Machine-learning estimates, not calculations

{"formula": "4H-SiC", "case": "P_C substitutional defect and Ti substituting for C on neighbouring sites", "xc": "ML-HSE06", "remark": "shallow levels aren't counted", "transition level for +3/+2 relative to the VBM [eV]": 0.13}
{"formula": "monoclinic HfO2", "case": "1NN complex of one K atom in an interstitial position with a single N interstitial", "xc": "ML-estimated HSE06", "binding energy for K_i(+1) + N_i(+3) → K_i–N_i(+4) [eV]": -0.22}